Surrogate-model predictions for materials that may not exist:

Q: What does ML-r²SCAN+rVV10 give for Ba2BiInS5 (barium bismuth indium sulfide) [P-1, #2]?
A: The electron band mass is 0.6 m_0.

Q: What does ML-r²SCAN+rVV10 give for C12H12BrP [C2/m]?
A: The electron band mass is 4 m_0.

Task: estimate the ML-r²SCAN result for La2W2O9 (lanthanum tungsten oxide) [P1, #1].
Answer: electron band mass 4 m_0

Task: estimate the ML-r²SCAN result for CdTi(AsO4)2 [P-3, #147].
Answer: electron band mass 3 m_0

Task: estimate the ML-r²SCAN result for Lu7Ta8SbO32 [P21, #4].
Answer: electron band mass 5 m_0

Q: What does ML-r²SCAN+U give for ZnCd(CO3)2 [P-1]?
A: The electron band mass is 0.6 m_0.

Task: estimate the ML-r²SCAN result for Ac4Al4O11 (actinium aluminum oxide) [P1, #1].
Answer: electron band mass 1.1 m_0

Task: estimate the ML-r²SCAN result for Ni2WO5 [C2/m].
Answer: electron band mass 6 m_0

Q: What does ML-r²SCAN give for Ba3SeO6 [C2/m, #12]?
A: The electron band mass is 0.7 m_0.

Task: estimate the ML-r²SCAN+rVV10 result for C26H31Nb3O6 [P1, #1].
Answer: electron band mass 17 m_0

Q: What does ML-r²SCAN+rVV10 give for C11H6ClN4O3Re [P-1, #2]?
A: The electron band mass is 7 m_0.

Task: estimate the ML-r²SCAN+rVV10 result for BaPbF4 [P4/mmm].
Answer: electron band mass 0.6 m_0

Task: estimate the ML-r²SCAN+rVV10 result for SrCdPBr [R-3m, #166].
Answer: electron band mass 0.23 m_0

Task: estimate the ML-r²SCAN result for NaGa(PO4)F [C2/c].
Answer: electron band mass 0.5 m_0

Task: estimate the ML-r²SCAN+rVV10 result for Ba2Ag2AsSb [P-6m2, #187].
Answer: electron band mass 0.23 m_0

Q: What does ML-r²SCAN+U give for Ag2Mn9O13 (silver manganese oxide) [P-1, #2]?
A: The electron band mass is 1.9 m_0.

Q: What does ML-r²SCAN+U give for Cr2P5S15 [Cmc21, #36]?
A: The electron band mass is 10 m_0.

Task: estimate the ML-r²SCAN+rVV10 result for WO2Cl2 [Pmm2, #25].
Answer: electron band mass 1.0 m_0

Task: estimate the ML-r²SCAN+rVV10, without spin-orbit coupling, over all directions result for RaO (radium oxide) [P4/nmm, #129].
Answer: electron band mass 0.4 m_0

Q: What does ML-r²SCAN+U give for Y2MgCoO6 (yttrium magnesium cobalt oxide) [C2/m, #12]?
A: The electron band mass is 8 m_0.

Q: What does ML-r²SCAN give for SnV2O7 (tin vanadium oxide) [P21/c, #14]?
A: The electron band mass is 3 m_0.

Task: estimate the ML-r²SCAN result for Li2Ti2Sn2OF14 [Cc, #9].
Answer: electron band mass 17 m_0

Task: estimate the ML-r²SCAN+rVV10 result for CrSe3 (chromium selenide) [P21/c, #14].
Answer: electron band mass 1.0 m_0

Task: estimate the ML-r²SCAN+rVV10 result for Mg2Sn2NP3 [C2, #5].
Answer: electron band mass 0.17 m_0